README: all listed values are machine-learned estimates of what the stated method would give and should not be cited as calculations or measurements. Some random noise has been added.

With exchange and correlation described by ML-DFT-HSE06, the pair binding energy (neutral defects, energy released on pairing) for Te replacing Se adjacent to a Ru interstitial defect in 2H-tungsten diselenide is 0.5 eV.
Applied to a Co interstitial neighboring Si substituting for In in ZB InP, ML-DFT-HSE06 gives the binding energy (positive if they attract) (between neutral defects) as about 0.6 eV.
The ML-DFT-r2SCAN data give the relaxed work of separation for the Ag(001)/NbSi2(11-21) junction incorporating B at 0.87 monolayer coverage (remark: not checked against measurements) as 1.3 J/m2.
The ML-DFT-HSE06 value of the binding energy (positive if they attract) (between neutral defects) for the Hf–Sn complex (HfGe–SnGe) in germanium (Ge) is 0.23 eV.
When the CuPd(110)/YF3(001) junction incorporating 4.6 B atoms per square nanometre (remark: not checked against measurements) is treated with ML-DFT-r2SCAN, the relaxed separation energy per unit area is about 0.6 J/m2.
In the case of the Si_{O}–N_{O} complex in cubic Cu2O (Pn-3m, no. 224), the binding energy (positive if they attract) (between neutral defects) from ML-DFT-HSE06 is -0.63 eV.
Density functional theory with ML-DFT-HSE06 puts the binding energy (energy released on pairing) for neutral pair from neutral constituents for an interstitial Ag atom paired with an interstitial Sc atom in zinc-blende boron nitride at 2.3 eV.
The association energy (isolated defects minus complex) for neutral defects for Cu on B's site next to interstitial Al in h-BN, according to ML-DFT-HSE06, is 8.7 eV.
Evaluating the segregation energy (dopant energy at the best interface site minus that inside the semiconductor) for a single S atom replacing Ge at the interface of Ge(111) with an overlayer of C49-TiSi2 (remark: an idealized interface) with ML-DFT-r2SCAN gives -3.6 eV.
The separation energy per unit area (after relaxation, impurity kept on the side that minimizes the energy) that ML-DFT-r2SCAN assigns to CuPd(110) bonded to tetragonal zirconia-type HfO2(101) with S at 8.9 atoms per nm² in between (remark: not checked against measurements) is 0.2 J/m2.
Entry for Sb(0001) on TaN-ended ε-TaN-type TaN(11-21) with H at a coverage of 2.00 ML where the two meet (remark: this method has passed no lab check, and failed one on pairs that react): ML-r2SCAN+rVV10 work of separation = about 0.6 J/m2.
For the Zr_i defect at the plane of contact between Er5Si3 and SiGe(001) (remark: an idealized interface), we find the ML-DFT-r2SCAN segregation energy (minimum dopant energy over interface sites minus its energy within the semiconductor) to be -2.7 eV.
